# Approximate values from a learned model for known or invented materials

* CaGa10Ag2 (#69): ML-r²SCAN lowest plasma frequency ω_p 5.2 eV
* LiPrSn2 (#63): ML-r²SCAN lowest plasma frequency ω_p 2.0 eV